1. Ti5Si3 contact to β-Ga2O3(-201): ML-r2SCAN with HSE06 band edges (remark: this method failed a lab check) φBn -0.23 eV
2. LaAlxLu1−xO3 (x = 0.25)/KTaO3 interface, (001) orientation, at the in-plane lattice constant of SrTiO3: an ML model of a dielectric-dependent hybrid + SOC (remark: this method failed a lab check) valence band lineup (first layer measured from the second layer) 0.68 eV
3. crystalline AgZr/SiO2: ML-r2SCAN meta-GGA (remark: a learned potential made the glass) work of separation with slabs frozen at the interface geometry 1.52 J m⁻²
4. Sc5Bi2 (C2/c, #15): ML-r2SCAN+rVV10 estimated band gap Eg 0.00 eV
5. Pd3Cu19Ag2Au12 (C2/m): ML-r2SCAN meta-GGA estimated band gap Eg 0.00 eV
6. LuMnFe2Te5S(11-20) surface (P3m1, #156): ML-r2SCAN meta-GGA surface energy γ 0.39 J m⁻²
7. NaAuO2 (I4_1/amd, #141), oxygen interstitial migration, path: the easiest: ML-HSE06 on a learned potential's paths Em 1.11 eV
8. GeTe(100) [Fm-3m]/Zn3Mo2O9(10-2) [P2_1/m] heterojunction: ML-r2SCAN+rVV10 with HSE06 band edges valence band lineup (film measured from the substrate) 3.22 eV
9. Cu4TiTe4 (I-42m, #121): ML-r2SCAN+rVV10 effective hole mass 0.78 m_e
10. amorphous silicon zirconium oxynitride (Si0.86Zr0.14O0.878N0.748): ML-r2SCAN with HSE06's shift (remark: a learned potential made the glass; this method failed a lab check) estimated optical band gap (Tauc) 3.85 eV
11. Sc3O4 (I-43m): ML-r2SCAN meta-GGA shear modulus of elasticity 63 GPa
12. ZnAl2Si4P2S (R3m, #160): ML-r2SCAN meta-GGA shear modulus of elasticity 52 GPa